Machine-learning estimates, not calculations

With ML-predicted HSE06, we obtain for chlorine in place of one carbon atom next to a nitrogen atom occupying a silicon site in beta-SiC a fixed-charge binding energy for Cl_C(+1) + N_Si(0) → Cl_C–N_Si(+1) of 2.76 eV.
With estimated HSE06, we obtain for the Cr_i-Na_i complex in cubic In2O3 an equilibrium binding energy at the host's own trapped hole's level of -0.91 eV.
With estimated HSE06, we obtain for a complex of Li in place of one Mo atom and a Mo_i interstitial in molybdenite (MoS2) in P63/mmc (remark: shallow levels aren't counted) a transition level above valence band (+1/0) of 0.1 eV.
Calculations on a vacancy of Ga next to interstitial O in InGaZnO4 in P2/m (an ordered alloy) with estimated HSE06 (remark: shallow levels aren't counted) yield a ε(-1/-2) − E_V of 1.94 eV.